Q: What does ML-HSE06 on a learned potential's paths give for rubidium vacancy hopping in DyCaRbSe3 (P21/m) (ion charge: 1, path: the easiest)?
A: The diffusion energy barrier is 0.72 eV.

Task: estimate the ML-HSE06+D3 result for KBP2OH9 (P21/c).
Answer: predicted band-gap energy 6.38 eV

Q: What does ML-r²SCAN give for Zn6AgTi5 (Immm)?
A: The ħω_p is 2.68 eV.

Q: What does ML-HSE06 give for CdBaSb2IO5 (P21/m)?
A: The optical dielectric constant is 4.59.

Q: What does ML-r2SCAN+rVV10 give for a (010) slab of CaRb4P2Se8 (Ibam)?
A: The γ_surf is 0.28 J m-2.

Task: estimate the ML-r²SCAN result for the radium–strontium anti-site defect pair in Sr4Ra3O7 (Immm) (charge: 0).
Answer: swap energy ΔE_swap for two nearby atoms -0.15 eV

Task: estimate the ML-r²SCAN result for Ga8AlY2 (P4/mmm).
Answer: ħω_p 5.89 eV

Q: What does ML-r2SCAN+rVV10 give for Np2PaK2S6 (C2/m)?
A: The CBM effective mass is 1.57 mₑ.

Q: What does ML-r²SCAN give for CuLa2Sb3 (P-3m1)?
A: The resistivity ρ at 300 K is 53 uOhm cm.

Task: estimate the ML-r²SCAN result for the (110) surface of Zn2OTe (I-42d).
Answer: γ_surf 0.36 J m-2

Task: estimate the ML-r²SCAN result for GaBa2 (Pnma).
Answer: bulk modulus 16.3 GPa

Task: estimate the ML-r²SCAN result for a (100) slab of HfSi2O6 (C2/c) (from the bulk band edges).
Answer: ionization potential 8.74 eV